Source of all values: a machine-learned model estimating the named method's output, not calculations or measurements. Some random noise has been added.

Turning to the nearest-neighbour configuration of the Nb_i defect and the N_i defect in Ge (remark: all defects neutral), the ML-HSE06 binding energy amounts to about 2.5 eV.
The ML-HSE06 number for the incremental interstitial binding energy of the defect in Si made by adding a single Cr interstitial to a monovacancy with one Al substituted in its first shell (remark: all defects neutral) is 2.3 eV.
For the incremental binding energy (separate cluster and interstitial minus the combined complex, all neutral) of the defect in Si (Fd-3m) made by adding the W interstitial to the B2V cluster, ML-HSE06 yields about 4.13 eV.
Within the ML-HSE06 approximation, the defect-pair binding energy (all species neutral, positive for attraction) for Au on a host lattice site adjacent to W on a host lattice site in silicon takes the value 0.5 eV.
The ML-HSE06 value of the stepwise interstitial binding energy for interstitial Co held at a single S4V defect in Si (remark: all defects neutral) is 0.6 eV.
Based on ML-HSE06, the neutral-state binding energy for the first-neighbour pair formed by Cu occupying one Ge site and one vanadium atom in an interstitial position in germanium is estimated at 2.2 eV.
If ML-HSE06 is used for SiGe (F-43m) with one S atom in place of a host Ge atom sitting right next to Hf at a site normally held by Ge, the resulting neutral-state binding energy is 0.83 eV.
In this work, the pair stabilization energy (energy saved by combining two neutral defects into a neutral complex) for SiGe, ordered as zinc blende (the real alloy is random) containing Li at an interstitial site and the In-on-Ge substitution as nearest neighbours at the ML-HSE06 level is 1.74 eV.
The ML-HSE06 functional places the binding energy of the added interstitial for the complex formed when Ru at an interstitial site joins a vacancy with three N on neighbouring lattice sites in silicon (remark: all defects neutral) at 1.90 eV.
For the defect-defect binding energy of the Na-on-Ge substitution and Al at an interstitial site in adjacent positions in the Ge lattice (remark: all defects neutral), ML-HSE06 yields 4.3 eV.
For a system consisting of the Be2MgV complex in silicon, the ML-HSE06 total binding energy (neutral cluster relative to all its separate neutral parts, positive if bound) is 5.22 eV.
In the case of one Cl atom in an interstitial position added to the Te2V complex in Ge, the sequential binding energy (energy with which the preformed neutral cluster holds one further neutral interstitial) from ML-HSE06 is about 2.9 eV.
The table lists the ML-HSE06 defect-defect binding energy for the nearest-neighbour pair of the Pd_i defect and substitutional Cd in germanium (remark: all defects neutral) as 1.68 eV.
